# Output of a DFT surrogate for real and hypothetical materials (not simulated directly)

According to ML-HSE06, C5H4MgN2O5 (P21, No. 4) has a predicted electronic band gap of 4.72 eV.
According to ML-HSE06, Mg4Cd2Fe2S7O3 (P-1, No. 2) has a predicted electronic band gap of 0.98 eV.
At the ML-HSE06 level, Np16Te24SeS7 (P3m1, No. 156) shows a predicted electronic band gap of 0.28 eV.
According to ML-HSE06, Fe4H7BF2N2O2 (P21/c) has a predicted electronic band gap of 2.99 eV.
At the ML-HSE06 level, HfSc7Bi2N2O4 (P-4m2) shows a predicted electronic band gap of 0.00 eV.
According to ML-DD-RSH-CAM with spin-orbit coupling, MgC2SiN4 (I-4, No. 82) has a predicted electronic band gap of 6.42 eV.
At the ML-HSE06 level, Cu3PbO4 (P21/m) shows a predicted electronic band gap of 2.57 eV.
According to ML-HSE06, Li4Y2RhF15 (P-1, No. 2) has a predicted electronic band gap of 2.07 eV.
At the ML-HSE06 level, BeTl2FeI6 (Pnma) shows a predicted electronic band gap of 2.93 eV.
According to ML-HSE06, Rb2SeCl4 (P21, No. 4) has a predicted electronic band gap of 3.49 eV.
At the ML-HSE06 level, SrLiMg7Si7B7As22 (Pc, No. 7) shows a predicted electronic band gap of 1.52 eV.
According to ML-GW (G₀W₀@r²SCAN), HgHfN2 (I41/amd, No. 141) has a predicted electronic band gap of 1.11 eV.
At the ML-GW (G₀W₀@r²SCAN) level, Rb4MnBr7 (C2/m, No. 12) shows a predicted electronic band gap of 2.18 eV.
At the ML-HSE06 level, Tl2HfGeCl6 (Ama2) shows a predicted electronic band gap of 3.37 eV.
At the ML-HSE06 level, Ba2NbRe2PO14 (P21, No. 4) shows a predicted electronic band gap of 4.54 eV.
According to ML-HSE06, Nd2MgNiO6 (P21/c, No. 14) (remark: 4f levels left out) has a predicted electronic band gap of 3.00 eV.
At the ML-HSE06 level, Rh7Ga2As3 (R-3m, No. 166) shows a predicted electronic band gap of 0.00 eV.
According to ML-HSE06, MoAu3I3 (C2/m) has a predicted electronic band gap of 0.62 eV.
At the ML-HSE06 level, Rb2MgBr4Cl2 (I4/mmm, No. 139) shows a predicted electronic band gap of 2.78 eV.
At the ML-HSE06 level, FeSc3O6 (R-3, No. 148) shows a predicted electronic band gap of 3.88 eV.
According to ML-HSE06, C7H14O6P2 (C2/c, No. 15) has a predicted electronic band gap of 7.24 eV.
According to an ML model of an optimally tuned hybrid with spin-orbit coupling, Cs3BaGe2Br9 (P-3m1, No. 164) has a predicted electronic band gap of 3.27 eV.
At the ML-HSE06 level, Ni3Au2Zn2 (R-3m, No. 166) shows a predicted electronic band gap of 0.00 eV.
At the ML-HSE06 level, BaPu2Hg2O9 (Immm) shows a predicted electronic band gap of 2.14 eV.
According to ML-HSE06, AsO2(OH)·H2O (P21, No. 4) has a predicted electronic band gap of 5.76 eV.
At the ML-HSE06 level, C14H14BrNO5 (P21, No. 4) shows a predicted electronic band gap of 3.96 eV.
According to ML-DD-r²SCANH with spin-orbit coupling, Sr2MgWO6 (I212121) has a predicted electronic band gap of 5.40 eV.
At the ML-HSE06 level, CsK2LiBr4 (Cmcm) shows a predicted electronic band gap of 5.59 eV.
According to ML-HSE06, Cs5K5I2O12 (Cm, No. 8) has a predicted electronic band gap of 3.26 eV.
At the ML-HSE06 level, YTh2GeSi4 (Amm2, No. 38) shows a predicted electronic band gap of 0.00 eV.
At the ML-HSE06 level, SrTi10Se16 (P-1, No. 2) shows a predicted electronic band gap of 0.55 eV.
At the ML-HSE06 level, BaBrF2 (R-3m, No. 166) shows a predicted electronic band gap of 2.96 eV.